Estimated by a model fitted to DFT

According to estimated r2SCAN+rVV10, Sr-terminated SrMoO₃ (001) (cubic perovskite structure) covered by Ca (111) (remark: this method has passed no lab check, and failed one on pairs that react) has a work of separation (WoS) of 1.1 J/m².
According to estimated r2SCAN+rVV10, Im-3m Li(110) on P63/mmc BaAgSb(10-10) (remark: this method failed a lab check: work of separation) has a work of interfacial separation of 0.8 J/m².
According to estimated r2SCAN+rVV10, the matlockite-type PbBrF (001)/tetragonal SnO (001) interface has a work of interfacial separation of 0.2 J/m².
According to estimated r2SCAN+rVV10, the α-Ga (111)/tetragonal Y₂BiO₂ (101) interface has a work of interfacial separation of 1.1 J/m².
According to estimated r2SCAN+rVV10, the cubic NiAl (110)/enargite Cu₃AsS₄ (010) interface (remark: this method failed a lab check: work of separation) has a work of interfacial separation of 1.8 J/m².
At the estimated r2SCAN+rVV10 level, the hexagonal Zr (0001)/orthorhombic CaAg (001) interface shows a work of interfacial separation of 2.1 J/m².
At the estimated r2SCAN+rVV10 level, TiSi (001) (FeB structure) covered by Ni (001) (remark: this method has passed no lab check, and failed one on pairs that react) shows a work of separation (WoS) of 4.2 J/m².
According to estimated r2SCAN+rVV10, the anti-ThCr2Si2-type Gd₂BiO₂ (001)/cubic Yb (100) interface has a work of interfacial separation of 2.5 J/m².
At the estimated r2SCAN+rVV10 level, the fcc Cu (100)/cubic RbGeI₃ (100) interface (remark: this method failed a lab check: work of separation) shows a work of interfacial separation of 0.8 J/m².
At the estimated r2SCAN+rVV10 level, the C15 HfMo₂ (110)/pyrite-type RuTe₂ (110) interface (remark: this method failed a lab check: work of separation) shows a work of interfacial separation of 3.4 J/m².
According to estimated r2SCAN+rVV10, the cubic CoSi (110)/B2 TbMg (110) interface has a work of interfacial separation of 2.8 J/m².
At the estimated r2SCAN+rVV10 level, Pm-3m YB6(110) on Pnma Cr3C2(101) shows a work of interfacial separation of 4.1 J/m².
At the estimated r2SCAN+rVV10 level, the pyroxene-type BiGaO₃ (001)/rhombohedral SnSb₂Te₄ (0001) interface shows a work of interfacial separation of 0.3 J/m².
According to estimated r2SCAN+rVV10, the hexagonal Pt₂Si₃ (0001)/rhombohedral SbI₃ (0001) interface (remark: this method failed a lab check: work of separation) has a work of interfacial separation of 0.4 J/m².
According to estimated r2SCAN+rVV10, Pnma Cr3C2(101) on P-6m2 GaSe(0001) (remark: this method failed a lab check: work of separation) has a work of interfacial separation of 0.8 J/m².
According to estimated r2SCAN+rVV10, the cubic MgAu (110)/tetragonal InGaP₂ (112) [zincblende (110)] interface (remark: this method failed a lab check: work of separation) has a work of interfacial separation of 1.3 J/m².
At the estimated r2SCAN+rVV10 level, the CsCl-type NdZn (100)/cubic Ni₃Ge (100) interface shows a work of interfacial separation of 4 J/m².
At the estimated r2SCAN+rVV10 level, the half-Heusler YNiSb (110)/antiperovskite K₃AuO (110) interface shows a work of interfacial separation of 1 J/m².